crystal; functional; remark; result
PbHfxTi1−xO3 (x = 0.75)/PbZrxSn1−xO3 (x = 0.5) heterojunction on SrTiO3(001); an ML model of a dielectric-dependent hybrid + spin-orbit coupling; this method failed a lab check; conduction band step from PbHf0.75Ti0.25O3 to PbZr0.5Sn0.5O3 -0.13 eV
AgNbO3/LaAlO3 on SrTiO3(001); an ML model of a dielectric-dependent hybrid + spin-orbit coupling; this method failed a lab check; conduction band step from AgNbO3 to LaAlO3 2.40 eV